1. Ag2SiO3 (space group P212121), neutral Ag vacancy, Ag-rich: ML-r²SCAN E<sub>form</sub> 0.85 eV
2. MnGaAs (space group Fddd), neutral Mn vacancy, Mn-rich: ML-r²SCAN E<sub>form</sub> 0.91 eV
3. Ag1 Se2 Y1 (space group P2<sub>1</sub>2<sub>1</sub>2<sub>1</sub>, #19), neutral Se vacancy (V<sub>Se</sub>), Se-rich: ML-r²SCAN+rVV10 E<sub>form</sub> 2.77 eV
4. Au1 Sn3 Zn1 (space group I4mm, #107), neutral Au vacancy (V<sub>Au</sub>), Au-rich: ML-r²SCAN E<sub>form</sub> 0.91 eV
5. Ag2 N1 Zr4 (space group Fd-3m, #227), neutral N vacancy (V<sub>N</sub>), N-rich: ML-r²SCAN E<sub>form</sub> 4.66 eV
6. Ni3 Pd9 Zr4 (space group Amm2, #38), neutral Ni vacancy (V<sub>Ni</sub>), Ni-rich: ML-r²SCAN E<sub>form</sub> 1.47 eV
7. Ba1 Cu1 S3 Sc1 (space group Cmcm, #63), neutral S vacancy (V<sub>S</sub>), S-rich: ML-r²SCAN E<sub>form</sub> 3.75 eV
8. Au1 Mg3 Sn3 (space group C2/m, #12), neutral Sn vacancy (V<sub>Sn</sub>), Sn-rich: ML-r²SCAN E<sub>form</sub> 0.32 eV
9. C4 Hf3 Pt1 (space group Immm, #71), neutral Pt vacancy (V<sub>Pt</sub>), Pt-rich: ML-r²SCAN E<sub>form</sub> 2.23 eV
10. C<sub>9</sub>H<sub>17</sub>NO<sub>6</sub> (space group P2<sub>1</sub>, #4), neutral O vacancy (V<sub>O</sub>), O-rich: ML-r²SCAN+rVV10 E<sub>form</sub> 2.87 eV
11. Ba2GaCu3Os2O3 (space group P63/mmc), neutral Cu vacancy, Cu-rich: ML-r²SCAN+rVV10 E<sub>form</sub> 0.44 eV
12. Ag1 Ga1 Se4 Zn2 (space group P-43m, #215), neutral Se vacancy (V<sub>Se</sub>), Se-rich: ML-r²SCAN+rVV10 E<sub>form</sub> 2.75 eV